Machine-learning estimates, not calculations

hexagonal Hf(10-10) deposited on monoclinic TaON(100) was studied in surrogate r2SCAN+rVV10 (remark: this method failed a lab check: work of separation), where its separation work equals 3.15 J/m^2.